Predictions of a model fitted to DFT for materials that may not exist (not calculations).

According to ML-r2SCAN with HSE06's shift, amorphous Si48Fe36Ti16 oxide (remark: a learned potential made the glass; this method failed a lab check) has a predicted Tauc gap of 4.45 eV.
At the ML-r2SCAN+rVV10 level, Sr₄BeSb₂Te₂ (102) (space group Pccm, orthorhombic) shows an ionization energy of 3.66 eV.
According to ML-r2SCAN+rVV10 with HSE06 band edges, a face-centered cubic gold(111) contact on zircon gadolinium vanadate (110) (remark: this method failed a lab check; 4f levels left out) has an electron barrier of 0.69 eV.
At the ML-DFT-r2SCAN level, a-ZrO₂ with a crystalline copper overlayer (remark: a learned potential made the glass) shows a unrelaxed work of separation of 0.84 J/m².
According to ML-r2SCAN+rVV10 with HSE06 band edges, a pyrochlore gadolinium titanate (100)/CdGeSe₂(010) [Pna2₁] heterostructure (remark: 4f levels left out) has a valence offset (film less substrate) of -2.92 eV.
At the ML-r2SCAN+rVV10 level, amorphous La25Sb27Se48 (remark: a learned potential made the glass) shows a formation energy of -1.04 eV/atom.
At the ML-DFT-r2SCAN level, ordered CaSe₀.₇₅S₀.₂₅ (space group P4/mmm, tetragonal) shows an electronic permittivity by r2SCAN of 4.92.
According to ML-r2SCAN+rVV10, C7H7Cl5Zr (space group P-1) has a hole mass of 6.7 m_e.
At the ML-DD-RSH-CAM level, an As-for-Se substitution in germanium(IV) selenide (GeSe₂) (space group Fdd2, orthorhombic) (remark: further charges may be stable) shows a transition level above valence band (+1/0) of 1.09 eV.
At the ML-r2SCAN+rVV10 level, CoAl(110) on Nb2O5(100) (B-type pentoxide structure) (remark: this method failed a lab check) shows a work of separation of 1.33 J/m².
At the ML-r2SCAN with HSE06 band edges level, a P interstitial in B₇AsP₆ (space group C2, monoclinic) (growth conditions giving the lowest defect formation energy) (remark: further charges may be stable) shows a formation energy with Fermi level in mid gap of 7.06 eV.
At the ML-r2SCAN+rVV10 level, Co₂ScO₂(BO₃) (space group Pbam, orthorhombic) shows a mean lattice thermal conductivity with one isotope of each element at 300 K by the Boltzmann equation in r2SCAN of 7.1 W/(m K).